Estimates, from a fitted model

For each compound: ML-estimated band gap energy [electron-volts]; ML-estimated thermal conductivity k [W/(cm K)]; ML-estimated volume per atom [Å³]; ML-estimated incompressibility [GPa]
YSbS4 1.9 0.0170 23.6 46.6
In0.03Ne0.97 16.6 0.0358 18.49 1.84
LaMnVO5 (P-1, no. 2) 1.9 0.0220 13.29 94
NaGaSi0.01Ge2.99Se8 2.4 0.0074 26.4 26.5
DyI0.02Br0.98O 5.3 0.0298 20.2 46.6
NiO2 1.0 0.61 9.76 75
SnH5CCl1.7Br1.3N2 3.0 0.0099 16.18 10.9
Tl5V6AgSe27 0.9 0.0066 25.9 24.0
Zn0.097Mg0.873Ga1.98O4 5.3 0.099 10.20 186
CoY2ZrO6 2.6 0.0258 12.25 162
La0.2Sr0.8TiO3 3.3 0.0289 12.04 164
Be3Sn2GeP6 1.6 0.178 18.91 84
K2IrO3 0.36 0.0255 16.15 58
CaMnIn0.06Sn0.94 0.48 0.0273 25.0 47.1
K0.1Li0.9F 12.3 0.052 9.40 60
Eu0.99Tl0.01YbCuSe3 1.6 0.0120 23.9 51
V1.8Ni0.2Te2O9 2.0 0.0184 13.20 51
SnBi3.6Sb0.4Te7 0.19 0.0070 33.1 36.1
Cs6ZnSe4 (P63mc) 2.8 0.0054 40.8 16.5
YbMg2As1.7S0.3 1.1 0.0231 22.3 58
BiSe0.03S0.97I (Pnma, no. 62) 1.6 0.0071 30.0 23.5
Ba2B6H4Se13 2.9 0.0144 22.7 18.4
Er0.7La0.3VO4 3.5 0.055 13.72 123
AlAsSe3 (Pna2_1, no. 33) 1.8 0.0114 25.3 22.8